Q: What does ML-DFT (r2SCAN) give for InMgRhGa in #216?
A: The bulk modulus B_0 is 107 GPa.

Q: What does ML-DFT (r2SCAN) give for Ta3WIr4 in Pmmm?
A: The bulk modulus B_0 is 315 GPa.

Q: What does ML-r2SCAN+rVV10 give for LiBaSrBiSe in P63mc?
A: The bulk modulus B_0 is 35 GPa.

Task: estimate the ML-r2SCAN+U result for BaNiAs2O7 in #14.
Answer: bulk modulus B_0 61 GPa